Properties predicted by machine learning for materials that may not exist.

[ML-HSE] Rb7SnTe3H3I6 in P-1: predicted VBM–CBM gap = 2.57 eV